Q: What does ML-r²SCAN, quasi-harmonic to first order give for ThScCu2GeSn (P-4m2)?
A: The mean linear thermal expansion at 300 K by r2SCAN is 10.8 10⁻⁶/K.

Task: estimate the ML-r²SCAN result for Sn4Cu2O (Fd-3m).
Answer: mean linear thermal expansion at 300 K 14.5 ppm/K

Task: estimate the ML model of a dielectric-dependent hybrid + SOC result for Sr0.5Pb0.5SnO3/Sr0.5Ca0.5Sn0.25Ti0.75O3 on PbZrO3(001) (remark: this method failed a lab check).
Answer: hole barrier from the first layer into the second 0.37 eV

Task: estimate the ML-r²SCAN+rVV10 with HSE06 band edges result for the ZnSiAs2(110)/SiC2N4(110) heterointerface.
Answer: valence offset (film less substrate) 2.19 eV

Task: estimate the ML-r²SCAN result for Ge2Te3Pd4S6 (P-3).
Answer: mean electron effective mass 0.52 electron masses

Task: estimate the ML-HSE06 + SOC result for AlAs/In0.0625Al0.875Ga0.0625As on GaAs(001) (remark: this method failed a lab check).
Answer: electron barrier from the first layer into the second 0.06 eV

Task: estimate the ML model of a dielectric-dependent hybrid + SOC result for Ca0.5Ba0.5HfO3/Pb0.5Sr0.5SnO3, pseudomorphic on SrGe0.5Sn0.5O3(001) (remark: this method failed a lab check).
Answer: electron barrier from the first layer into the second -1.70 eV

Task: estimate the ML-r²SCAN+rVV10 result for MgC2S2O6F6 (R-3) (remark: without LO-TO splitting).
Answer: highest zone-center phonon frequency 1274 cm⁻¹